Rough figures, taken from calculations and perturbed at random

bixbyite In2O3, nearest-neighbor Va_{In}–Va_{O} pair
functional: approximate HSE06
association energy (isolated defects minus complex) for EF at the CBM: 2.6 eV

zinc-blende GaAs in F-43m, As on Ga's site next to interstitial H
functional: approximate HSE06
association energy (isolated defects minus complex) for As_{Ga}^{0} + H_{i}^{-} ⇌ (As_{Ga}-H_{i})^{-}: 1.5 eV

monoclinic ZrO2 in P21/c, F on O's site next to Sc on Zr's site
functional: approximate HSE06
association energy (isolated defects minus complex) for F_{O}^{+} + Sc_{Zr}^{0} ⇌ (F_{O}-Sc_{Zr})^{+}: -0.19 eV

wurtzite AlN, nearest-neighbor O_{N}–Y_{Al} pair
functional: approximate HSE06
association energy (isolated defects minus complex) for O_{N}^{-} + Y_{Al}^{0} ⇌ (O_{N}-Y_{Al})^{-}: 0.8 eV

beta-Ga2O3, nearest-neighbor Mg_{Ga}–Mg_{Ga} pair
functional: approximate HSE06
association energy (isolated defects minus complex) for Mg_{Ga}^{0} + Mg_{Ga}^{+} ⇌ (Mg_{Ga}-Mg_{Ga})^{+}: 0 eV

α-quartz SiO2 in P3_221, trigonal, nearest-neighbor B_{Si}–Sn_{Si} pair
functional: approximate HSE06
association energy (isolated defects minus complex) for EF at midgap: 0.7 eV

zircon-type HfSiO4, nearest-neighbor F_{O}–Va_{Si} pair
functional: approximate HSE06
remark: F_O–v_Si(+1) can rearrange into a lower defect; the host may rearrange around F_O–v_Si(+1); F_O–v_Si can rearrange into a lower defect; v_Si(0) can rearrange into a lower defect; v_Si can rearrange into a lower defect
association energy (isolated defects minus complex) for F_{O}^{+} + Va_{Si}^{0} ⇌ (F_{O}-Va_{Si})^{+}: 1.97 eV

zinc-blende GaP in F-43m, S on P's site next to interstitial H
functional: approximate HSE06
association energy (isolated defects minus complex) for S_{P}^{+} + H_{i}^{+} ⇌ (S_{P}-H_{i})^{2+}: -0.92 eV